crystal	space group	theory	predicted electronic band gap [eV]
Ac2O2Te5	Cmcm	ML-HSE06	0.0
Zn5Pd4Ni	P4/mmm	ML-HSE06	0.0
Sn2Rb2Te3	P2_1/c	ML-HSE06	1.5
TaCsS4	Cc	ML-HSE06	2.3
NaZnIrF6	Cc	ML-HSE06	4.2
Cd7CrSi8As4P12	P1	ML-HSE06	0.9
CuNbSb2As	P-3c1	ML-HSE06	0.0
C4H16Br2O8S2Mn	C2/m	ML-HSE06	5.3
Cu3HgO4	Pmn2_1	ML-GW (G0W0@HSE06)	1.6
Co2CaBaO4	Cm	ML-HSE06	2.9
Al2Ge2O7	C2/m	ML-HSE06	5.8
Cd8Ba6As6Se2S3	R-3m	ML-HSE06	1.3